## Ta4Fe4Ge2Rh (I4/mmm)
ML-DFT-r2SCAN results
bare plasma frequency ωpl: 2.46 eV

## cubic Co2MnSi(110) on orthorhombic BaZnF4(110)
ML-r2SCAN+rVV10 results
remark: this method failed a lab check
interfacial work of separation: 0.79 J/m2

## BaYPdRh (#38)
ML-DFT-r2SCAN results
bulk modulus K: 55 GPa

## a-Si0.35Ga0.29Ti0.23In0.13O1.79
ML-r2SCAN with HSE06's shift results
remark: a learned potential made the glass; this method failed a lab check
estimated Tauc band gap: 4.42 eV

## cubic SrHg(100)/tetragonal ZrO2(001) interface
ML-r2SCAN+rVV10 with HSE06 band edges results
remark: this method failed a lab check
electron Schottky barrier: 0.68 eV

## Rh (metallic rhodium) (#229), isolated Bi solute atom
ML-DFT-r2SCAN results
heat of solution ΔH_sol from the pure element: 0.90 eV

## AgMgZnPd (F-43m)
ML-DFT-r2SCAN results
estimated Eg: 0.00 eV

## monoclinic MgV2O6(001) covered by rhombohedral MgB9N(0001), fit 2
ML-r2SCAN+rVV10 with HSE06 band edges results
band offset VBM(MgB9N) − VBM(MgV2O6): 2.67 eV

## junction between AlAsSb (Sb content 75%) and AlGaSb (Al content 25%), (001) orientation, at the in-plane lattice constant of InAs
ML-HSE06 with spin–orbit coupling results
remark: this method failed a lab check
band offset CBM(Al0.25Ga0.75Sb) − CBM(AlAs0.25Sb0.75): -0.05 eV

## crystalline WAlC2 on amorphous SiO2
ML-DFT-r2SCAN results
remark: a learned potential made the glass; this method failed a lab check
effective work function: 4.13 eV

## LaAgSnSb2Se4 (#156)
ML-r2SCAN+rVV10 results
estimated Eg: 0.27 eV

## LaC9 (#149)
ML-r2SCAN, quasi-harmonic to first order results
average linear CTE at 300 K (r2SCAN): 5.8 ppm/°C

## Ir5Ta9O30 (#5)
ML-DFT-r2SCAN results
G-modulus: 99 GPa

## Ca2AgSbS4(001) slab (#42), from the bulk band edges
ML-DFT-HSE06 results
ionization potential: 5.17 eV

## ordered SrZr0.5Ti0.5N2 (#99)
ML-DFT-r2SCAN results
G-modulus: 48.3 GPa

## YGaTe3 (#62), migration of the Te vacancy, ion charge: -2, path: the easiest
ML-r2SCAN on a learned potential's paths results
migration energy barrier: 0.92 eV